A fitted model's guesses for possibly hypothetical materials (not first-principles results)

V$_{9}$Au in Cmmm by ML-r2SCAN meta-GGA => imaginary dielectric function ε$_{2}$ (interband only) at 2 eV 22.4
VPd$_{5}$W in R3m by ML-r2SCAN meta-GGA => imaginary dielectric function ε$_{2}$ (interband only) at 2 eV 28.6